Neural-network predictions.

ML-r²SCAN with HSE06 band edges predicts that a vacant In site in cubic InP (F$\bar{4}$3m, #216) (at the chemical potential limit most favorable to the defect) (remark: further charges may be stable) has a defect formation energy at mid-gap of 2.7 eV.
ML-r²SCAN with HSE06 band edges predicts that Se vacancy in As2TeSe2 (Cc) (in the growth that favours it most) (remark: further charges may be stable) has a defect formation energy at mid-gap of 1.0 eV.
ML-r²SCAN+rVV10 with HSE06 band edges predicts that a vacant Se site in rhombohedral LaSrAsSe (R3m, #160) (at the chemical potential limit most favorable to the defect) (remark: further charges may be stable) has a defect formation energy at mid-gap of -0.1 eV.
ML-r²SCAN with HSE06 band edges predicts that interstitial O in KLi3GeO4 (I41/a) (in the growth that favours it most) (remark: further charges may be stable) has a defect formation energy at mid-gap of 2.3 eV.
ML-r²SCAN with HSE06 band edges gives In on Hf's site in HfZrO4 (P-1) (in the growth that favours it most) (remark: further charges may be stable) a defect formation energy at mid-gap of 0.4 eV.
ML-r²SCAN with HSE06 band edges predicts that an Al-for-Zn substitution in monoclinic MoZnSr$_2$O$_6$ (C2/m, #12) (at the chemical potential limit most favorable to the defect) (remark: further charges may be stable) has a defect formation energy at mid-gap of -1.3 eV.
ML-r²SCAN with HSE06 band edges gives a F-for-O substitution in monoclinic Bi$_2$O$_3$ (Pc, #7) (at the chemical potential limit most favorable to the defect) (remark: further charges may be stable) a defect formation energy at mid-gap of -0.4 eV.
ML-r²SCAN with HSE06 band edges predicts that interstitial Ag in CuHg2GaS4 (I-4) (in the growth that favours it most) (remark: further charges may be stable) has a defect formation energy at mid-gap of 0.9 eV.
ML-r²SCAN with HSE06 band edges gives interstitial Sr in SrV2O6 (C2/c) (in the growth that favours it most) (remark: further charges may be stable) a defect formation energy at mid-gap of 0.5 eV.
ML-r²SCAN with HSE06 band edges predicts that a H interstitial defect in tetragonal GaInCu$_2$S$_4$ (I$\bar{4}$, #82) (at the chemical potential limit most favorable to the defect) (remark: further charges may be stable) has a defect formation energy at mid-gap of 1.6 eV.
ML-r²SCAN with HSE06 band edges gives F on S's site in AgCu2AsS4 (I-42m) (in the growth that favours it most) (remark: further charges may be stable) a defect formation energy at mid-gap of 1.1 eV.
ML-r²SCAN+rVV10 with HSE06 band edges predicts that I on Se's site in Sr2Ge2Se5 (P21/c) (in the growth that favours it most) (remark: further charges may be stable) has a defect formation energy at mid-gap of 1.0 eV.
ML-r²SCAN with HSE06 band edges predicts that a Fe interstitial defect in cubic In$_2$O$_3$ (Ia$\bar{3}$, #206) (at the chemical potential limit most favorable to the defect) (remark: further charges may be stable) has a defect formation energy at mid-gap of -0.4 eV.
ML-r²SCAN with HSE06 band edges predicts that a vacant O site in orthorhombic Sc$_2$SrO$_4$ (Pnma, #62) (at the chemical potential limit most favorable to the defect) (remark: further charges may be stable) has a defect formation energy at mid-gap of -1.1 eV.
ML-r²SCAN+rVV10 with HSE06 band edges predicts that a F-for-Te substitution in hexagonal WTe$_2$ (P6$_3$/mmc, #194) (at the chemical potential limit most favorable to the defect) (remark: further charges may be stable) has a defect formation energy at mid-gap of 2.2 eV.
ML-r²SCAN with HSE06 band edges gives Tb on Cd's site in HfCd2Ga2SnS6 (Cm) (in the growth that favours it most) (remark: further charges may be stable) a defect formation energy at mid-gap of 1.2 eV.